These calculated values have been blurred a little, so none is exact.

Note that the approximate HSE06 transition level above valence band (+2/+1) for an yttrium–lanthanum defect pair (Y<sub>Hf</sub>–La<sub>Hf</sub>) in ordered Hf<sub>0.5</sub>Zr<sub>0.5</sub>O<sub>2</sub> (Pc, ordered alloy phase) (remark: the host may rearrange around La_Hf–Y_Hf(+2); the host may rearrange around La_Hf–Y_Hf(+1)) is 0.8 eV.
Result for Pb in Cu at 700 K, approximate r²SCAN level, free energy of segregation to grain boundaries: -0.73 eV.
For Bi in place of N at the interface of Al0.25Ga0.75N on GaN(0001) (2.85×10¹⁴ per cm²), we find the approximate HSE06 energy relative to the main interface site (in place of N, in the interior of GaN) to be 0.0 eV.
The transition level above valence band (-1/-2) that approximate r²SCAN assigns to a vacancy–aluminum defect pair (Vac<sub>O</sub>–Al<sub>Hf</sub>) in monoclinic hafnium(IV) oxide is 5.10 eV.
Based on approximate r2SCAN+rVV10, the unrelaxed work of separation for the Nb(100)/1L-GaSe contact (remark: the sheet didn't stay whole) is estimated at about 4.94 J/m².
If you need the electron barrier from the first layer into the second for Cd0.375Mg0.625S0.1875Te0.8125/Hg0.5Zn0.25Cd0.25Te on MgS0.125Te0.875(001), approximate HSE06 + spin-orbit coupling gives -0.88 eV.
In the approximate HSE06 description of In<sub>0.25</sub>Ga<sub>0.75</sub>As on GaAs(001) with H incorporated interstitially at the interface (1.56×10¹⁴ atoms/cm²), the segregation energy (from the interior of In0.25Ga0.75As) is 0.21 eV.
For F as an interstitial at the interface of In0.25Ga0.75N on GaN(0001) (2.85×10¹⁴ per cm²), the energy relative to the main interface site (as an interstitial, in the interior of GaN) at the approximate r²SCAN level of theory is about 0.6 eV.
We consider Mg substituting for Ga or In at the In<sub>0.5</sub>Ga<sub>0.5</sub>P/GaAs(001) interface (1.56×10¹⁴ atoms/cm²), for which the approximate r²SCAN energy relative to the main interface site (in place of In, in the first atomic layer of In0.5Ga0.5P) is 0.10 eV.
Question: For In0.5Ga0.5As/In0.625Ga0.375As on InP(001), what is the hole barrier from the first layer into the second in approximate HSE06 + spin-orbit coupling? Answer: about 0.0 eV.
The approximate HSE06 + spin-orbit coupling hole barrier from the first layer into the second for the interface of Ga<sub>0.25</sub>Al<sub>0.75</sub>P with AlP grown on AlP(001) is about 0.2 eV.
Based on approximate PBE0, the binding energy (positive if they attract) (Zr_Al(+1) + v_N(+1) → Zr_Al–v_N(+2)) for Zr on Al's site next to a vacancy of N in wurtzite AlN (P63mc) is estimated at about -0.17 eV.
